Machine-learning estimates, not calculations

| crystal | space group | system | functional | result |
|---|---|---|---|---|
| hexagonal gallium mononitride | - | Sr atom occupying a Ga lattice site neighboring a vacancy on the Ga sublattice | ML-DFT-HSE06 | binding energy (positive if they attract) (Sr_Ga(0) + v_Ga(+1) → Sr_Ga–v_Ga(+1)) 2.58 eV |
| monoclinic hafnium dioxide | No. 14 | F atom occupying an O lattice site neighboring a Mo atom occupying a Hf lattice site | estimated DFT-HSE06 | binding energy (positive if they attract) (F_O(+1) + Mo_Hf(+2) → F_O–Mo_Hf(+3)) -0.57 eV |
| diamond-cubic germanium | - | lattice vacancy neighboring Mn at an interstitial site | ML-predicted DFT-HSE06 | binding energy (positive if they attract) (Fermi level at the valence band's top) 2.01 eV |
| h-BN | P63/mmc | Ag on B's site next to Mn on B's site | ML-estimated DFT-HSE06 | binding energy (positive if they attract) (Ag_B(0) + Mn_B(0) → Ag_B–Mn_B(0)) 2.26 eV |
| c-indium sesquioxide | - | Be atom occupying an In lattice site neighboring a P atom occupying an In lattice site | ML-estimated DFT-HSE06 | binding energy (positive if they attract) (Fermi level at the conduction band's bottom) 1.09 eV |
| β-trisilicon tetranitride | - | Al atom occupying a Si lattice site neighboring C at an interstitial site | surrogate DFT-HSE06 | binding energy (positive if they attract) (Al_Si(-1) + C_i(-2) → Al_Si–C_i(-3)) -0.88 eV |
| corundum (aluminium oxide) | - | C atom occupying an O lattice site neighboring a S atom occupying an O lattice site | ML-predicted DFT-HSE06 | binding energy (positive if they attract) (Fermi level at the conduction band's bottom) 0.71 eV |
| carbon | No. 227 | H at a substitutional site neighboring K at an interstitial site | surrogate DFT-HSE06 | binding energy (positive if they attract) (H_C(-3) + K_i(+1) → H_C–K_i(-2)) 4.54 eV |
| 4H-carborundum | - | N atom occupying a C lattice site neighboring a Sn atom occupying a Si lattice site | ML-DFT-HSE06 | binding energy (positive if they attract) (between neutral defects) 0.26 eV |